{"formula": "amorphous gallium silicon oxynitride (Ga0.67Si0.33O0.833N0.555)", "xc": "ML-r2SCAN with HSE06's shift", "remark": "a learned potential made the glass; this method failed a lab check", "predicted Tauc-plot optical bandgap [eV]": 3.50}
{"formula": "amorphous Hf0.36Si0.24Ba0.24Al0.16O1.68", "xc": "ML-r2SCAN with HSE06's shift", "remark": "a learned potential made the glass; this method failed a lab check", "predicted Tauc-plot optical bandgap [eV]": 5.83}
{"formula": "amorphous BAlOx (B:Al = 75:25)", "xc": "ML-r2SCAN with HSE06's shift", "remark": "a learned potential made the glass; this method failed a lab check", "predicted Tauc-plot optical bandgap [eV]": 7.35}
{"formula": "amorphous Al71Ti16La13 oxide", "xc": "ML-r2SCAN with HSE06's shift", "remark": "a learned potential made the glass; this method failed a lab check", "predicted Tauc-plot optical bandgap [eV]": 4.54}
{"formula": "amorphous La0.41Al0.25Hf0.19Zr0.15O1.67", "xc": "ML-r2SCAN with HSE06's shift", "remark": "a learned potential made the glass; this method failed a lab check", "predicted Tauc-plot optical bandgap [eV]": 5.47}
{"formula": "amorphous Se0.57Ge0.27Te0.16", "xc": "ML-r2SCAN with HSE06's shift", "remark": "a learned potential made the glass; this method failed a lab check", "predicted Tauc-plot optical bandgap [eV]": 1.34}
{"formula": "amorphous boron aluminum silicon oxynitride (B0.36Al0.35Si0.29O1.001N0.429)", "xc": "ML-r2SCAN with HSE06's shift", "remark": "a learned potential made the glass; this method failed a lab check", "predicted Tauc-plot optical bandgap [eV]": 5.46}
{"formula": "amorphous Si0.57Al0.29Y0.14O1.78", "xc": "ML-r2SCAN with HSE06's shift", "remark": "a learned potential made the glass; this method failed a lab check", "predicted Tauc-plot optical bandgap [eV]": 6.56}
{"formula": "amorphous Ta65Si35 oxide", "xc": "ML-r2SCAN with HSE06's shift", "remark": "a learned potential made the glass; this method failed a lab check", "predicted Tauc-plot optical bandgap [eV]": 4.93}
{"formula": "amorphous Sb32Ge14Ti6Se48", "xc": "ML-r2SCAN with HSE06's shift", "remark": "a learned potential made the glass; this method failed a lab check", "predicted Tauc-plot optical bandgap [eV]": 0.93}
{"formula": "amorphous Te0.55S0.33Ge0.12", "xc": "ML-r2SCAN with HSE06's shift", "remark": "a learned potential made the glass; this method failed a lab check", "predicted Tauc-plot optical bandgap [eV]": 0.76}
{"formula": "amorphous Ta0.81La0.1Y0.09Ox", "xc": "ML-r2SCAN with HSE06's shift", "remark": "a learned potential made the glass; this method failed a lab check", "predicted Tauc-plot optical bandgap [eV]": 4.75}
{"formula": "amorphous Si0.66Nb0.34O2.17", "xc": "ML-r2SCAN with HSE06's shift", "remark": "a learned potential made the glass; this method failed a lab check", "predicted Tauc-plot optical bandgap [eV]": 4.77}
{"formula": "amorphous Sc0.58Hf0.33Al0.09O1.67", "xc": "ML-r2SCAN with HSE06's shift", "remark": "a learned potential made the glass; this method failed a lab check", "predicted Tauc-plot optical bandgap [eV]": 5.49}
{"formula": "amorphous S0.53Te0.23Ge0.2As0.04", "xc": "ML-r2SCAN with HSE06's shift", "remark": "a learned potential made the glass; this method failed a lab check", "predicted Tauc-plot optical bandgap [eV]": 1.34}
{"formula": "amorphous Se0.6Ga0.24Ge0.16", "xc": "ML-r2SCAN with HSE06's shift", "remark": "a learned potential made the glass; this method failed a lab check", "predicted Tauc-plot optical bandgap [eV]": 1.60}
{"formula": "amorphous aluminum silicon scandium oxynitride (Al0.55Si0.32Sc0.13O0.664N0.664)", "xc": "ML-r2SCAN with HSE06's shift", "remark": "a learned potential made the glass; this method failed a lab check", "predicted Tauc-plot optical bandgap [eV]": 4.46}
{"formula": "amorphous hafnium lanthanum aluminum oxynitride (Hf0.76La0.15Al0.09O1.102N0.519)", "xc": "ML-r2SCAN with HSE06's shift", "remark": "a learned potential made the glass; this method failed a lab check", "predicted Tauc-plot optical bandgap [eV]": 3.65}
{"formula": "amorphous Al0.75Ge0.16K0.09O1.49", "xc": "ML-r2SCAN with HSE06's shift", "remark": "a learned potential made the glass; this method failed a lab check", "predicted Tauc-plot optical bandgap [eV]": 4.84}
{"formula": "amorphous Zr0.53Al0.27Na0.2O1.57", "xc": "ML-r2SCAN with HSE06's shift", "remark": "a learned potential made the glass; this method failed a lab check", "predicted Tauc-plot optical bandgap [eV]": 5.38}
{"formula": "amorphous Sb0.43S0.29Te0.28", "xc": "ML-r2SCAN with HSE06's shift", "remark": "a learned potential made the glass; this method failed a lab check", "predicted Tauc-plot optical bandgap [eV]": 0.94}
{"formula": "amorphous Ge0.31Se0.25Te0.23Sn0.21", "xc": "ML-r2SCAN with HSE06's shift", "remark": "a learned potential made the glass; this method failed a lab check", "predicted Tauc-plot optical bandgap [eV]": 0.54}
{"formula": "amorphous Te0.35Se0.35Sb0.3", "xc": "ML-r2SCAN with HSE06's shift", "remark": "a learned potential made the glass; this method failed a lab check", "predicted Tauc-plot optical bandgap [eV]": 0.81}
{"formula": "amorphous Ti53Si47 oxide", "xc": "ML-r2SCAN with HSE06's shift", "remark": "a learned potential made the glass; this method failed a lab check", "predicted Tauc-plot optical bandgap [eV]": 4.46}
{"formula": "amorphous TiZrOx (Ti:Zr = 73:27)", "xc": "ML-r2SCAN with HSE06's shift", "remark": "a learned potential made the glass; this method failed a lab check", "predicted Tauc-plot optical bandgap [eV]": 4.10}
{"formula": "La2O3-ZrO2-TiO2-SiO2 glass (29.9 mol% La2O3, 27.3 mol% TiO2 and 6.5 mol% SiO2, balance ZrO2)", "xc": "ML-r2SCAN with HSE06's shift", "remark": "a learned potential made the glass; this method failed a lab check", "predicted Tauc-plot optical bandgap [eV]": 4.70}
{"formula": "amorphous hafnium silicon zirconium oxynitride (Hf0.87Si0.08Zr0.05O1.479N0.347)", "xc": "ML-r2SCAN with HSE06's shift", "remark": "a learned potential made the glass; this method failed a lab check", "predicted Tauc-plot optical bandgap [eV]": 4.04}
{"formula": "amorphous Te0.48As0.23Ge0.18Si0.11", "xc": "ML-r2SCAN with HSE06's shift", "remark": "a learned potential made the glass; this method failed a lab check", "predicted Tauc-plot optical bandgap [eV]": 0.72}
{"formula": "amorphous Sb0.45Ge0.26Te0.19Se0.1", "xc": "ML-r2SCAN with HSE06's shift", "remark": "a learned potential made the glass; this method failed a lab check", "predicted Tauc-plot optical bandgap [eV]": 0.28}
{"formula": "amorphous Hf0.47W0.46Pb0.07O2.39", "xc": "ML-r2SCAN with HSE06's shift", "remark": "a learned potential made the glass; this method failed a lab check", "predicted Tauc-plot optical bandgap [eV]": 4.17}
{"formula": "amorphous Hf0.56Zr0.34Zn0.1O1.9", "xc": "ML-r2SCAN with HSE06's shift", "remark": "a learned potential made the glass; this method failed a lab check", "predicted Tauc-plot optical bandgap [eV]": 5.21}
{"formula": "amorphous Y0.68Ba0.32O1.34", "xc": "ML-r2SCAN with HSE06's shift", "remark": "a learned potential made the glass; this method failed a lab check", "predicted Tauc-plot optical bandgap [eV]": 4.65}